Machine-learning estimates, not calculations

Within surrogate r2SCAN+rVV10, Ta (110)/TaN (101̄0) [P6̄2m] is found to have a work of interfacial separation of 5.37 J/m2.

Ti₂Se (100)/TiN (100) was studied in surrogate r2SCAN+rVV10, where its work of interfacial separation equals 1.82 J/m2.

FePt (101)/CuAu (110) was studied in surrogate r2SCAN+rVV10, where its work of interfacial separation equals 2.99 J/m2.

Within surrogate r2SCAN+rVV10, Fe(110) on Al2SiO5(001) (andalusite structure) (remark: this method failed a lab check: a work of adhesion's change between two substrates) is found to have a work of separation (WoS) of 1.02 J/m2.

Within surrogate r2SCAN+rVV10, ScS (100)/CaZnF₄ (001) (remark: this method failed a lab check: work of separation) is found to have a work of interfacial separation of 1.24 J/m2.

Within surrogate r2SCAN+rVV10, PtCoO₂ (0001)/CuAlTe₂ (001) (remark: this method failed a lab check: work of separation) is found to have a work of interfacial separation of 3.56 J/m2.

YGe (010)/orthorhombic CsPbBr₃ (010) was studied in surrogate r2SCAN+rVV10 (remark: this method failed a lab check: work of separation), where its work of interfacial separation equals 1.07 J/m2.

Within surrogate r2SCAN+rVV10, PdCu₃ (111)/rhombohedral LaAlO₃ (101̄1) (remark: this method failed a lab check: work of separation) is found to have a work of interfacial separation of 1.08 J/m2.

Within surrogate r2SCAN+rVV10, V₃B₂ (201)/SrRuO₃ (010) is found to have a work of interfacial separation of 4.3 J/m2.

Ag(111) on IrO2(101) (rutile structure) was studied in surrogate r2SCAN+rVV10 (remark: this method has passed no lab check, and failed one on pairs that react), where its work of separation (WoS) equals 1.48 J/m2.

Within surrogate r2SCAN+rVV10, Ta₂N (101̄0)/Rb₂S (111) (remark: this method failed a lab check: work of separation) is found to have a work of interfacial separation of 0.85 J/m2.

CuSe₂ (001)/Cu₂CdSiS₄ (010) was studied in surrogate r2SCAN+rVV10 (remark: this method failed a lab check: work of separation), where its work of interfacial separation equals 0.62 J/m2.

TiRe (110)/SrS₂ (100) was studied in surrogate r2SCAN+rVV10 (remark: this method failed a lab check: work of separation), where its work of interfacial separation equals 3.02 J/m2.

Within surrogate r2SCAN+rVV10, Nb₃B₄ (001)/ThTe (110) is found to have a work of interfacial separation of 2.77 J/m2.

WC (101̄1)/TiAl₃ (112) was studied in surrogate r2SCAN+rVV10, where its work of interfacial separation equals 3.73 J/m2.

Within surrogate r2SCAN+rVV10, Li₃TaO₄ (001)/RbAu (100) is found to have a work of interfacial separation of 0.45 J/m2.

Within surrogate r2SCAN+rVV10, Rh (111)/LaZn₅ (112̄1) is found to have a work of interfacial separation of 3.77 J/m2.

TaSb₂ (001)/VH₂ (110) was studied in surrogate r2SCAN+rVV10, where its work of interfacial separation equals 2.74 J/m2.

Within surrogate r2SCAN+rVV10, Pm-3m HoTl(110) on F-43m InSb(110) (remark: this method failed a lab check: work of separation) is found to have a work of interfacial separation of 1.37 J/m2.

P-3m1 CaCd2As2(0001) on Fm-3m SrO(100) was studied in surrogate r2SCAN+rVV10, where its work of interfacial separation equals 0.83 J/m2.

Within surrogate r2SCAN+rVV10, R-3m Sb(0001) on Pnma Cr3C2(100) is found to have a work of interfacial separation of 2.03 J/m2.

Ti₂AlC (0001)/InP (111)B was studied in surrogate r2SCAN+rVV10 (remark: this method failed a lab check: work of separation), where its work of interfacial separation equals 3.78 J/m2.

Within surrogate r2SCAN+rVV10, Bi₂Ru₂O₇ (110)/Nb₅Te₄ (100) is found to have a work of interfacial separation of 1.41 J/m2.

Pm-3m PrB6(111) on R-3m B6As(01-12) was studied in surrogate r2SCAN+rVV10 (remark: this method failed a lab check: work of separation), where its work of interfacial separation equals 2.31 J/m2.

Ni₃Si (111)/VB₂ (101̄2) was studied in surrogate r2SCAN+rVV10, where its work of interfacial separation equals 4.24 J/m2.

Gd₂BiO₂ (103)/RbLaO₂ (101̄4) was studied in surrogate r2SCAN+rVV10 (remark: this method failed a lab check: work of separation), where its work of interfacial separation equals 0.93 J/m2.

Within surrogate r2SCAN+rVV10, ZrSiS (001)/ScSb (100) is found to have a work of interfacial separation of 0.45 J/m2.

Within surrogate r2SCAN+rVV10, AgLaOS (001)/KH (110) is found to have a work of interfacial separation of 1.27 J/m2.

Sr₂Nb₅O₉ (001)/ScB₂ (112̄0) was studied in surrogate r2SCAN+rVV10, where its work of interfacial separation equals 2.02 J/m2.

Cu₃Sn (001)/Ti₃AlC₂ (0001) was studied in surrogate r2SCAN+rVV10, where its work of interfacial separation equals 3.48 J/m2.

Within surrogate r2SCAN+rVV10, P21 HfZrO4(001) [ferroelectric hafnia (100)] on Fddd SrN6(011) is found to have a work of interfacial separation of 0.72 J/m2.

bcc W (110)/V₅Si₃ (100) was studied in surrogate r2SCAN+rVV10, where its work of interfacial separation equals 5.05 J/m2.